{"compound": "C2/m As2Te3 (001)/Pbcn MgTe2O5 (010) stack", "method": "ML-r²SCAN+rVV10 with HSE06 band edges", "conduction band lineup (As2Te3 measured from MgTe2O5) [eV]": -1.06}
{"compound": "LiGaPo2", "space_group": "I4/mcm", "method": "ML-r²SCAN shifted to the HSE06 gap + spin-orbit coupling", "real part of the refractive index at 589 nm with the electric field perpendicular to c": 3.63}
{"compound": "Ca3Te2MoO9", "space_group": "P1, triclinic", "method": "ML-r2SCAN", "position of the strongest infrared absorption band [1/cm]": 516}
{"compound": "TlAg2ICl6", "space_group": "P1, triclinic", "method": "ML-r²SCAN+rVV10", "estimated minimum direct band gap [eV]": 0.83}